largely disordered PbRu on amorphous Al2O3 | ML-r2SCAN (remark: a learned potential made the glass; this method failed a lab check) | effective work function 4.13 eV
HfO$_2$ with a crystalline Rh$_3$Pt metal gate | ML-r2SCAN (remark: a learned potential made the glass; this method failed a lab check) | effective work function 5.03 eV